# Surrogate-model predictions for possibly hypothetical materials (not first-principles results)

TlMn2F5 (Imma) by ML-r2SCAN meta-GGA -> hole mass 15.7 m_e
hexagonal Hf(10-10) deposited on rhombohedral SmSI(0001) by ML-r2SCAN+rVV10 with HSE06 band edges (remark: this method failed a lab check; 4f levels left out) -> electron barrier 0.38 eV